# Learned estimates of DFT results for known or invented materials

When a TiIr3/InP(100) Schottky junction is calculated with ML-r²SCAN, the interfacial energy σ is 0.5 J/m^2.
We ran ML-r²SCAN on a CuSe2/H-terminated diamond(110) Schottky junction and found that its interfacial energy σ is -0.5 J/m^2.
We ran ML-r²SCAN on an Os/Ga2AsP(110) Schottky junction and found that its interfacial energy σ is 1.8 J/m^2.
We ran ML-r²SCAN on a Zr2Pd/diamond(111) Schottky junction and found that its interfacial energy σ is 2.3 J/m^2.
When an Yb3Ge5/GaN(10-10) Schottky junction is calculated with ML-r²SCAN, the interfacial energy σ is 1.2 J/m^2.
We ran ML-r²SCAN on a La3Se4/Si(100) Schottky junction, with Ga segregated at the interface and found that its interfacial energy σ is 0.9 J/m^2.
We ran ML-r²SCAN on YPt2 on 4H-SiC(000-1) and found that its interfacial energy σ is 1.1 J/m^2.
When a CuS/AlGaAs2(001) Schottky junction is calculated with ML-r²SCAN, the interfacial energy σ is 0.2 J/m^2.